Surrogate-model predictions

Ge-I, N substituting for Ge paired with a Zn atom occupying a Ge site by surrogate HSE06 => binding energy of the pair in charge state -1 1.41 eV
zinc-blende SiGe (F-43m), Ni_i-Ni_i pair, an ordered alloy by estimated HSE06 => energy lowering upon pairing, Ni_i(0) + Ni_i(+1) → Ni_i–Ni_i(+1) 0.19 eV
fluorite CaF2, H interstitial and a single Cl atom replacing F on neighbouring sites by surrogate HSE06 => binding energy of the neutral pair 0.22 eV
monoclinic HfO2, Sn atom occupying a Hf site beside substitutional Lu on the Hf sublattice by estimated HSE06 => binding energy (Fermi level at the host's own trapped hole's level) 0.11 eV
alpha-Al2O3 (R-3c), single Mn interstitial immediately neighbouring a single Ga atom replacing Al by ML-estimated HSE06 => binding energy for Ga_Al(0) + Mn_i(+4) → Ga_Al–Mn_i(+4) 0.12 eV
hexagonal La2O3 (P-3m1), Ga occupying one La site directly beside one O atom in an interstitial position by ML-predicted HSE06 => binding energy in the neutral charge state 0.07 eV
h-BN (P63/mmc), complex of a La_B substitution and an extra, interstitial hydrogen atom by ML-predicted HSE06 => binding energy (positive if they attract) (La_B(0) + H_i(-1) → La_B–H_i(-1)) 1.16 eV
rutile SnO2, As on O's site next to Be on Sn's site by surrogate HSE06 => energy gain upon As_O(+5) + Be_Sn(0) → As_O–Be_Sn(+5) 5.05 eV